Wherever a method is named below, the value is a machine-learned estimate of what it would give, not a calculation or measurement. Some random noise has been added.

The work of separation obtained with estimated r2SCAN+rVV10 for a layer of Mo(110) on a substrate of LaOCl(001) (matlockite structure) with S at a dose of 3.6e14 cm^-2 sandwiched between them (remark: this method failed a lab check: a work of adhesion's change between two substrates) is about 0.4 J/m2.
Applied to a film of RuAl(110) on bixbyite-type In2O3(110) with a sheet density of 1.1e15 Cr atoms per cm² at the interface (remark: this method failed a lab check: a work of adhesion's change between two substrates), estimated r2SCAN+rVV10 gives the separation energy per unit area (after relaxation, impurity kept on the side that minimizes the energy) as 3.4 J/m².
Density functional theory with estimated r2SCAN+rVV10 puts the work of separation (relaxed separated slabs minus the joined interface, per unit area, with the impurity on its preferred side) for the Au(111)-on-NbC(110) (rock salt structure) interface carrying 0.85 ML of Cl (remark: this method has passed no lab check, and failed one on pairs that react) at 0.99 J/m².
Evaluating the relaxed work of separation for the K(110)/TaN(110) (rock salt structure) stack with Al impurities at 8.2e14 cm⁻² between the layers (remark: not checked against measurements) with estimated r2SCAN gives about 0.9 J/m2.
Using estimated r2SCAN+rVV10, we find that the impurity-modified work of separation for Li2SiO3(100) (lithium metasilicate structure) coated with Cu(111), with an amount of C equivalent to 0.62 ML at the boundary (remark: this method failed a lab check: a work of adhesion's change between two substrates) is 0.5 J/m².
The interfacial work of separation for a film of Rh(111) on β-NaFeO2-type LiGaO2(010) with B at 11.2 atoms per nm² at the interface (remark: not checked against measurements), according to estimated r2SCAN, is about 2.3 J/m2.
Within estimated r2SCAN+rVV10, the relaxed interfacial work of separation for the Ta(110)/molybdenum disilicide-type MoSi2(001) interface after the addition of Zr at a dose of 6.5e14 cm^-2 (remark: this method has passed no lab check, and failed one on pairs that react) comes to 3.8 J/m2.
The estimated r2SCAN value of the work of separation (relaxed separated slabs minus the joined interface, per unit area, with the impurity on its preferred side) for Cr(110)/FeB-type TiB(101) with Cr impurities at 1.0e15 cm⁻² between film and substrate (remark: not checked against measurements) is about 5.2 J/m².
Going by estimated r2SCAN+rVV10, the relaxed film-substrate work of separation for ε-TaN-type TaN(11-20) coated with NiAl(110), with 3/4 ML of Cl at the boundary (remark: this method has passed no lab check, and failed one on pairs that react) should be 1.6 J/m2.
When Ag(001) on V-ended SrVO3(001) (cubic perovskite structure) with Cl impurities at 5.5e14 cm⁻² between them (remark: this method has passed no lab check, and failed one on pairs that react) is treated with estimated r2SCAN+rVV10, the work of separation (relaxed, with the impurity staying on whichever surface gives the lower energy) is about 0.8 J/m2.
Estimated r2SCAN+rVV10 work of separation for the Ti(0001)/BaO-ended cubic perovskite-type BaZrO3(001) junction incorporating a sheet density of 7.4e14 Si atoms per cm² (remark: this method failed a lab check: a work of adhesion's change between two substrates): about 1.12 J/m².
At the estimated r2SCAN level, the film-substrate work of separation (including relaxation, with the impurity remaining on the surface where it is more stable) for an interface holding 5.3e14 Cl atoms per square centimetre between Bi(0001) and PtSi(111) (MnP structure) (remark: not checked against measurements) is 0.0 J/m2.
If you need the work of separation (relaxed separated slabs minus the joined interface, per unit area, with the impurity on its preferred side) for an interface holding 1/3 ML of H between Cu(111) and rock salt-type ZrC(001) (remark: this method has passed no lab check, and failed one on pairs that react), estimated r2SCAN+rVV10 gives 1.9 J/m².
